# Surrogate-model predictions for real and hypothetical materials (not simulated directly)

Q: What does ML-r2SCAN meta-GGA give for Bi2 C1 Mg5 (space group P3̄m1, no. 164)?
A: The transverse sound speed is 2.24 km/s.

Q: What does ML-r2SCAN meta-GGA give for WSi2As4 (space group R3m)?
A: The transverse sound speed is 2.32 km/s.

Task: estimate the ML-r2SCAN meta-GGA result for Y3Tl5 (space group Cmcm).
Answer: transverse sound speed 1.51 km/s

Q: What does ML-r2SCAN meta-GGA give for Bi2 Ga1 Sm6 (space group P6̄2m, no. 189)?
A: The transverse sound speed is 1.88 km/s.

Task: estimate the ML-r2SCAN meta-GGA result for Au1 Ge3 Pd4 Sr2 (space group P4̄m2, no. 115).
Answer: transverse sound speed 1.55 km/s

Task: estimate the ML-r²SCAN+rVV10 result for ScAsS4 (space group P-1).
Answer: transverse sound speed 2.24 km/s

Q: What does ML-r²SCAN+U give for Ba3 Ge2 O9 W1 (space group P3̄m1, no. 164)?
A: The transverse sound speed is 3.48 km/s.

Q: What does ML-r2SCAN meta-GGA give for Al2 Rh1 Y1 (space group Imm2, no. 44)?
A: The transverse sound speed is 2.91 km/s.

Task: estimate the ML-r²SCAN+rVV10 result for Mn1 Se1 Te1 (space group P2₁/c, no. 14).
Answer: transverse sound speed 1.92 km/s

Q: What does ML-r2SCAN meta-GGA give for O6 P2 Pt1 (space group P1̄, no. 2)?
A: The transverse sound speed is 2.07 km/s.

Task: estimate the ML-r2SCAN meta-GGA result for Ce1 Cu3 Se3 (space group R3̄, no. 148).
Answer: transverse sound speed 2.03 km/s

Task: estimate the ML-r²SCAN+U result for Ba1 Br1 Co1 O2 (space group Cmcm, no. 63).
Answer: transverse sound speed 2.04 km/s

Q: What does ML-r2SCAN meta-GGA give for Al4 C4 Co2 Mn1 Ta6 (space group Amm2, no. 38)?
A: The transverse sound speed is 3.58 km/s.

Q: What does ML-r²SCAN+rVV10 give for C₈H₈ClN₃S (space group P1̄, no. 2)?
A: The transverse sound speed is 1.85 km/s.

Q: What does ML-r2SCAN meta-GGA give for Cu4 Ge2 Sc1 Sr2 Zn1 (space group Pmmm, no. 47)?
A: The transverse sound speed is 2.38 km/s.

Q: What does ML-r2SCAN meta-GGA give for Ir3 Mo2 V1 (space group Pmmm, no. 47)?
A: The transverse sound speed is 3.31 km/s.

Task: estimate the ML-r²SCAN+U result for Ni1 O7 P2 (space group C2, no. 5).
Answer: transverse sound speed 3.98 km/s

Task: estimate the ML-r2SCAN meta-GGA result for Hg2 Mg1 S4 (space group C2/m, no. 12).
Answer: transverse sound speed 1.64 km/s

Q: What does ML-r2SCAN meta-GGA give for Ta4Pb2SeS (space group P-6m2)?
A: The transverse sound speed is 1.86 km/s.

Task: estimate the ML-r²SCAN+U result for Mn3 Mo1 O24 P6 (space group R3, no. 146).
Answer: transverse sound speed 4.09 km/s

Q: What does ML-r2SCAN meta-GGA give for La15 S32 Sc5 Y12 (space group I4̄2m, no. 121)?
A: The transverse sound speed is 3.01 km/s.

Task: estimate the ML-r²SCAN+rVV10 result for ordered Ba₂Ge₀.₅Si₀.₅As₄ (space group I4̄, no. 82).
Answer: transverse sound speed 2.03 km/s

Q: What does ML-r²SCAN+U give for Al4 Mn1 Ni1 O9 (space group Cc, no. 9)?
A: The transverse sound speed is 5.36 km/s.

Q: What does ML-r2SCAN meta-GGA give for Au1 Ge2 Pd1 Sr2 (space group P3m1, no. 156)?
A: The transverse sound speed is 1.95 km/s.